According to ML-r2SCAN+rVV10, the B<sub>6</sub>O(01-12)/CaO(100) interface has an interfacial dipole of 3.08 eV.

According to ML-r2SCAN+rVV10, the InF<sub>3</sub>(0001)/MgPdF<sub>6</sub>(01-12) interface has an interfacial dipole of 0.18 eV.

At the ML-r2SCAN+rVV10 level, Pnma SrIn2O4(100) on P-421m BaS3(101) shows an interfacial dipole of 0.11 eV.

At the ML-r2SCAN+rVV10 level, the Hg<sub>2</sub>GeSe<sub>4</sub>(001)/ZnCr<sub>2</sub>O<sub>4</sub>(100) interface shows an interfacial dipole of -1.04 eV.

At the ML-r2SCAN+rVV10 level, the Cs<sub>2</sub>P<sub>3</sub>(001)/SiO<sub>2</sub>(001) (I-42d) interface shows an interfacial dipole of -4.08 eV.

According to ML-r2SCAN+rVV10, the Cu(111)/Y<sub>2</sub>O<sub>3</sub>(110) interface has an interfacial dipole of 2.29 eV.

According to ML-r2SCAN+rVV10, the HoHg(100)/InP(100) interface has an interfacial dipole of -1.59 eV.

According to ML-r2SCAN+rVV10, the Pt<sub>2</sub>Si(112)/GaP(110) interface has an interfacial dipole of 0.58 eV.

According to ML-r2SCAN+rVV10, F-43m AlAs(111)A on I4/mmm Ca4As2O(001) has an interfacial dipole of 1.33 eV.

At the ML-r2SCAN+rVV10 level, P-421m BaTe3(101) on P21 Te2O5(001) shows an interfacial dipole of -0.81 eV.

According to ML-r2SCAN+rVV10, P63mc ZnO(11-20) on Fm-3m BaO(100), fit 2 has an interfacial dipole of 2.55 eV.

At the ML-r2SCAN+rVV10 level, the MnIr(112)/RbLaO<sub>2</sub>(10-14) interface shows an interfacial dipole of 3.12 eV.

According to ML-r2SCAN+rVV10, R-3m BaTiF6(01-12) on F-43m ZnS(110) has an interfacial dipole of -0.88 eV.

At the ML-r2SCAN+rVV10 level, the Co<sub>2</sub>FeAl(110)/Ge(110) interface shows an interfacial dipole of 0.25 eV.

At the ML-r2SCAN+rVV10 level, the Co<sub>2</sub>FeAl(100)/WO<sub>3</sub>(001) interface shows an interfacial dipole of -1.92 eV.

At the ML-r2SCAN+rVV10 level, Pm-3m TbHg(100) on C2/m MnPS3(001) shows an interfacial dipole of -1.49 eV.

At the ML-r2SCAN+rVV10 level, the MgGeP<sub>2</sub>(101)/NaLuS<sub>2</sub>(10-14) interface shows an interfacial dipole of 0.65 eV.

According to ML-r2SCAN+rVV10, P63/mmc MoSe2(0001) on I-42d AgAlSe2(103), fit 3 has an interfacial dipole of -0.25 eV.

According to ML-r2SCAN+rVV10, the SnS(100)/Ba<sub>3</sub>SiO<sub>5</sub>(110) interface has an interfacial dipole of 2.04 eV.

According to ML-r2SCAN+rVV10, Fm-3m CaS(100) on Fd-3m MgIn2S4(100) has an interfacial dipole of -1.25 eV.

At the ML-r2SCAN+rVV10 level, the TiSi<sub>2</sub>(021) (Cmcm)/SrMg<sub>2</sub>Sb<sub>2</sub>(0001) interface shows an interfacial dipole of 1.30 eV.

According to ML-r2SCAN+rVV10, P42/mnm SnO2(100) on I4/mmm Ba2ZrO4(001) has an interfacial dipole of 1.89 eV.

At the ML-r2SCAN+rVV10 level, P42/mnm RuO2(110) on P42/mnm TiO2(100) shows an interfacial dipole of -0.83 eV.

According to ML-r2SCAN+rVV10, the MgGeN<sub>2</sub>(100)/RbO(011) interface has an interfacial dipole of 2.05 eV.

According to ML-r2SCAN+rVV10, the La<sub>2</sub>O<sub>2</sub>Te(103)/AlSb(110) interface has an interfacial dipole of -1.51 eV.

According to ML-r2SCAN+rVV10, the ZnSnO<sub>3</sub>(11-20)/SrSe(100) interface has an interfacial dipole of 1.70 eV.

According to ML-r2SCAN+rVV10, P4/nmm TmOI(001) on I4/mmm SrO2(001), fit 2 has an interfacial dipole of -0.11 eV.

At the ML-r2SCAN+rVV10 level, Fm-3m Cs2ZrCl6(100) on P42/mmc PtS(110) shows an interfacial dipole of -1.91 eV.

At the ML-r2SCAN+rVV10 level, the MgTiO<sub>3</sub>(01-12)/RbHoS<sub>2</sub>(11-20) interface shows an interfacial dipole of 0.24 eV.

According to ML-r2SCAN+rVV10, Fd-3m Si(100) on Imma Zn2SnO4(100) [spinel (110)] has an interfacial dipole of 0.21 eV.

According to ML-r2SCAN+rVV10, the RbBr(100)/SrTiO<sub>3</sub>(100) interface has an interfacial dipole of -0.38 eV.

At the ML-r2SCAN+rVV10 level, the Co<sub>2</sub>FeAl(110)/ThNiSn(100) interface shows an interfacial dipole of 0.98 eV.